Estimates for ideal, clean interfaces

## sodium(100)/ruthenium diantimonide (110)
ML-estimated r²SCAN+rVV10 results
remark: this method failed a lab check: work of separation
work of separation (WoS): 1.2 J/m2

## pentatantalum trisilicide (110)/ZrPtGe(001)
ML-estimated r²SCAN+rVV10 results
work of separation (WoS): 4.4 J/m2